Estimates for ideal, clean interfaces

crystal; theory; remark; result
Li(110)/Ca2Ta2O7(110) interface; ML-estimated r2SCAN+rVV10; this method failed a lab check: work of separation; interface separation energy 0.92 J/m^2
Ho(10-10)/Ba3In2O6(001) interface; ML-estimated r2SCAN+rVV10; this method failed a lab check: work of separation; interface separation energy 2.19 J/m^2
NiF2(100)/CdZnTe2(001) [zincblende (100)] interface; ML-estimated r2SCAN+rVV10; -; interface separation energy 0.33 J/m^2
NbO(100)/KZnF3(110) interface; ML-estimated r2SCAN+rVV10; this method failed a lab check: work of separation; interface separation energy 1.38 J/m^2
K(110) deposited on MoC(10−10) (tungsten carbide type); ML-estimated r2SCAN+rVV10; this method has passed no lab check, and failed one on pairs that react; work of interfacial separation per unit area 1.26 J/m^2
β-Co(111)/YGa2(10-11) interface; ML-estimated r2SCAN+rVV10; -; interface separation energy 3.13 J/m^2
NiAl(110) on WSi2(110) (molybdenum disilicide structure); ML-estimated r2SCAN+rVV10; this method has passed no lab check, and failed one on pairs that react; work of interfacial separation per unit area 3.42 J/m^2
Mo(110) deposited on RuO2(110) (rutile type); ML-estimated r2SCAN+rVV10; this method has passed no lab check, and failed one on pairs that react; work of interfacial separation per unit area 4 J/m^2
α-W(110)/ZrOS(100) interface; ML-estimated r2SCAN+rVV10; this method failed a lab check: work of separation; interface separation energy 2.72 J/m^2
Cu3Al(001)/MgCl2(0001) interface; ML-estimated r2SCAN+rVV10; this method failed a lab check: work of separation; interface separation energy 0.25 J/m^2
Ti3O(0001)/Cu2SnTe3(010) interface; ML-estimated r2SCAN+rVV10; -; interface separation energy 2.49 J/m^2
Mo2N(100)/ZrTe(11-20) interface; ML-estimated r2SCAN+rVV10; -; interface separation energy 2.05 J/m^2
Ga(010) on Y2Si2O7(111) (thortveitite structure); ML-estimated r2SCAN+rVV10; this method failed a lab check: a work of adhesion's change between two substrates; work of interfacial separation per unit area 0.62 J/m^2
Ta2Si(101)/Cr5B3(112) interface; ML-estimated r2SCAN+rVV10; -; interface separation energy 5.19 J/m^2
NbGe2(0001)/TiRu(100) interface; ML-estimated r2SCAN+rVV10; -; interface separation energy 4.36 J/m^2
Fe(110) deposited on GaN(11−20) (wurtzite type); ML-estimated r2SCAN+rVV10; this method failed its lab check; work of interfacial separation per unit area 2.65 J/m^2